compound  space group  theory  formation energy [eV per atom]
Mg4IrRhGe2  P-6m2  ML-r2SCAN  -0.5
RhAuIn₂Te₄  I4̄  ML-r2SCAN+rVV10  -0.3
Tl4ZnSn2HgTe8  P-1  ML-r2SCAN+rVV10  -0.3
Ba₂CoAgIn  P4/mmm  ML-r2SCAN  -0.1